Predictions of a model fitted to DFT for real and hypothetical materials (not simulated directly)

Q: What does ML-r2SCAN+rVV10 with HSE06 band edges give for the Nb(110)/CaWO₄(001) (scheelite structure) interface?
A: The Schottky barrier Φ_n is 1.1 eV.

Task: estimate the ML-r2SCAN+rVV10 with HSE06 band edges result for the CoAl(110)/ZrO₂(110) (polar orthorhombic hafnia structure) interface.
Answer: Schottky barrier Φ_n 1.9 eV

Q: What does ML-r2SCAN+rVV10 with HSE06 band edges give for the CuPd(110)/C(111) (diamond structure) interface?
A: The Schottky barrier Φ_n is 3.9 eV.

Task: estimate the ML-r2SCAN+rVV10 with HSE06 band edges result for the V(110)/SiC(110) (zinc blende structure) interface.
Answer: Schottky barrier Φ_n 0.5 eV

Q: What does ML-r2SCAN+rVV10 with HSE06 band edges give for the Al₃Sc(111)/Ca-terminated CaSnO₃(010) (orthorhombic perovskite structure) interface?
A: The Schottky barrier Φ_n is 0.0 eV.

Task: estimate the ML-r2SCAN+rVV10 with HSE06 band edges result for the Cd(0001)/BaWO₄(001) (scheelite structure) interface.
Answer: Schottky barrier Φ_n 1.9 eV

Task: estimate the ML-r2SCAN+rVV10 with HSE06 band edges result for NiAl(110) on Li2SiO3(100) (lithium metasilicate structure).
Answer: Schottky barrier Φ_n 3.2 eV

Q: What does ML-r2SCAN+rVV10 with HSE06 band edges give for the Cu₃Au(111)/Ti-terminated CaTiO₃(010) (orthorhombic perovskite structure) interface?
A: The Schottky barrier Φ_n is 0.5 eV.

Q: What does ML-r2SCAN+rVV10 with HSE06 band edges give for the Pt₃Sn(111)/BaWO₄(001) (scheelite structure) interface?
A: The Schottky barrier Φ_n is 2.6 eV.

Q: What does ML-r2SCAN+rVV10 with HSE06 band edges give for the Fe(110)/YTaO₄(010) (M′-fergusonite structure) interface?
A: The Schottky barrier Φ_n is 1.1 eV.

Task: estimate the ML-r2SCAN+rVV10 with HSE06 band edges result for the CuAu(101)/Sc₂Si₂O₇(110) (thortveitite structure) interface.
Answer: Schottky barrier Φ_n 2.2 eV

Q: What does ML-r2SCAN+rVV10 with HSE06 band edges give for the Be(0001)/Zr-terminated SrZrO₃(010) (orthorhombic perovskite structure) interface?
A: The Schottky barrier Φ_n is 2.1 eV.